# Machine-learning estimates for materials that may not exist (not first-principles results)

ML-r2SCAN predicts that orthorhombic CaAl14Ge7S10 (space group P212121) (temperature: 300) has an isotope-pure κph at T = 300 K, averaged over directions (BTE, r2SCAN) of 6 W/m-K.